Surrogate-model predictions for real and hypothetical materials (not first-principles results).

At the ML-r²SCAN level, AlSb(110) covered by Pd₂As shows an areal energy density of the interface of -0.1 J m⁻². According to ML-r²SCAN, BaHg2O2I2 (P4/mbm) (at 300 K) has a lattice thermal conductivity without isotope scattering of 0.8 W m-1 K-1. At the ML-r²SCAN level, the Ir₃Si(103) surface (I4/mcm, tetragonal) shows a WF of 5.0 eV. At the ML-r²SCAN level, Ba₂InO₃Cl (P4/nmm, tetragonal) (temperature: 300) shows a mean κ_lat at 300 K with no phonon–isotope scattering (r2SCAN phonon BTE) of 1.9 W m-1 K-1. According to ML-r2SCAN+rVV10, 2L-Zr₂SiSbTe₂ (remark: this method failed a lab check) has a work of adhesion of 0.43 J m⁻². According to ML-HSE06, the potassium hexafluorophosphate(011̄2) surface (R3̄, rhombohedral) (from the bulk band edges) has an IP of 10.7 eV. According to ML-r²SCAN, MgGaZrN3 (Cc) has a low-frequency dielectric constant of 12. According to ML-r2SCAN+rVV10, I-42m Ag2ZnSnS4(103) on P-62m CaAgP(10-10) (remark: this method failed a lab check) has an interfacial work of separation of 1.5 J m⁻².